All results below come from a machine-learned surrogate that estimates what the named method would give; none is a calculation or measurement. Some random noise has been added.

For the segregation energy (energy change on moving the dopant from inside the semiconductor to its most stable interface site) for Ni at an interstitial site in the interfacial region of Lu/Si(110) (remark: an idealized interface), the surrogate r2SCAN value is -1.55 eV.
For reference, the surrogate r2SCAN segregation energy for an extra Nb atom between lattice sites at the buried interface of Sc2Pt (relaxed from COD 2106085)-covered Si(110) (remark: an idealized interface) is -2.21 eV.
Surrogate r2SCAN puts the bulk-to-interface segregation energy for one Ge atom in place of a host Si atom at the buried interface of Nb3Pt (relaxed from COD 1538015)-covered Si(001) (remark: an idealized interface) at about -0.33 eV.
Method: surrogate r2SCAN; property: segregation energy per dopant atom; structure: an extra Li atom between lattice sites at the interface of Si(001) with an overlayer of amorphous B0.9Hf0.1O1.55 (remark: an idealized interface; a learned potential made the glass); value: -1.21 eV.
When the Ti_i defect sitting between the Ti (hcp) film and the Si(001) surface (remark: an idealized interface) is treated with surrogate r2SCAN, the bulk-to-interface transfer energy (dopant energy at the best interface site minus that in the semiconductor) is -1.90 eV.
